Task: estimate the ML-DFT (r2SCAN) result for ScMnCrIr (space group P4/mmm).
Answer: DOS(EF) (with SOC) 0.41 per eV per atom

Q: What does ML-r²SCAN shifted to the HSE06 gap give for C4H7N3O4S (space group C2/m)?
A: The photon energy hν at the 1 per micron onset of direct absorption is 4.9 eV.